# Approximate values from a learned model for possibly hypothetical materials (not first-principles results)

When (Ca,Pb)Ox-inserted amorphous SiO2/HfO2 (inserted cations: 50% Ca, 50% Pb) is calculated with ML-r²SCAN (remark: a learned potential made the glass; this method failed a lab check; the HfO2 is largely crystalline), the threshold voltage shift is -0.888 V.
When CrMn7Si16O40 in P1, no. 1 is calculated with ML-r2SCAN+U, the electron band mass is 21.1 m0.